LaAg3Sn2 (space group C2/m, monoclinic) by ML-DFT-r2SCAN => imaginary part of the dielectric constant due to interband transitions at 1 eV 31
Li2MgTi63Zn4 (space group P6/mmm, hexagonal) by ML-DFT-r2SCAN => imaginary part of the dielectric constant due to interband transitions at 1 eV 46
Pt2Cu2Zn3 (space group P-1) by ML-DFT-r2SCAN => imaginary part of the dielectric constant due to interband transitions at 1 eV 28
LaAu2In4 (space group Cmmm, orthorhombic) by ML-r²SCAN+rVV10 => imaginary part of the dielectric constant due to interband transitions at 1 eV 51